Wherever a method is named below, the value is a machine-learned estimate of what it would give, not a calculation or measurement. Some random noise has been added.

Next is Cu on Mo's site next to interstitial H in 2H-MoS2 (P63/mmc), where ML-predicted HSE06 puts the binding energy Eb for neutral pair from neutral constituents (positive means attraction) at 1.9 eV.
For the vacancy-dopant cluster P3V in diamond-cubic Ge (Fd-3m) after capturing interstitial Na (remark: all defects neutral), we find the ML-predicted HSE06 interstitial trapping energy to be about 2.33 eV.
For one N atom in an interstitial position at the interface between a-Al0.6Si0.4O1.7 and Si (001) (remark: an idealized interface; a learned potential made the glass), the best-site segregation energy (interface minus semiconductor interior) expected from ML-predicted r2SCAN is about -1.13 eV.
When a beryllium dopant on a magnesium site neighboring silver at an interstitial site (Be_Mg–Ag_i) in MgO is treated with ML-predicted HSE06, the pair binding energy (neutral defects, isolated defects minus complex) is 4.09 eV.
The ML-predicted HSE06 binding energy of the complex (neutral pair from neutral constituents, energy cost of separating the pair) for a complex of Pt in an interstitial position and Cr in an interstitial position (Pt<sub>i</sub>–Cr<sub>i</sub>) in theta-Al<sub>2</sub>O<sub>3</sub> is 1.7 eV.
With the ML-predicted HSE06 functional, the complex binding energy (neutral pair from neutral constituents, positive means attraction) for a substitutional gallium impurity at the zinc site complexed with a scandium interstitial defect in zinc-blende ZnS (#216) works out to about 1.3 eV.
